Approximate values from a learned model.

* C5H12IN3O2 [P2_1, no. 4]: ML-r2SCAN+rVV10 distance to the next valence band 0.000 eV